| formula | symmetry | method | largest effective transverse piezoelectric coefficient of a clamped film [C/m²] |
|---|---|---|---|
| CaHfO₁₂S₃ | R3c | ML-DFT (r2SCAN) | 0.14 |
| Cd3Te2S | Cc | ML-r2SCAN+rVV10 and r2SCAN | 0.17 |
| InAlSnF6 | Cm | ML-r2SCAN+rVV10 and r2SCAN | 0.5 |
| SrTe₄Zn₃ | P-43m | ML-r2SCAN+rVV10 and r2SCAN | 0.13 |
| Hf₁₄O₃₂ReZr | P1 | ML-r2SCAN and PBEsol+U | 0.5 |
| Dy3WO6(ScO3) | P63 | ML-DFT (r2SCAN) | 0.6 |
| HoInNa₂Te₄ | Fmm2 | ML-r2SCAN+rVV10 and r2SCAN | 0.30 |
| AgP₅Se₈ | F-43m | ML-r2SCAN+rVV10 and r2SCAN | 0.18 |
| BiNb3O9 | C2 | ML-DFT (r2SCAN) | 6 |
| Al₂O₄Pb | Ama2 | ML-DFT (r2SCAN) | 1.1 |
| Ag₂AlBS₄ | I-4 | ML-DFT (r2SCAN) | 0.5 |
| CdMg₃O₁₁P₂Pd₂ | Pba2 | ML-DFT (r2SCAN) | 0.5 |
| CoGaS₇Y₃ | P6₃ | ML-r2SCAN and HSE06 | 0.4 |
| SrGa4O7 | Pmn21 | ML-DFT (r2SCAN) | 0.6 |
| SrZr(SO4)3 | R3c | ML-DFT (r2SCAN) | 0.14 |
| Ag2SnGeS4 | Pmn21 | ML-r2SCAN and HSE06 | 0.5 |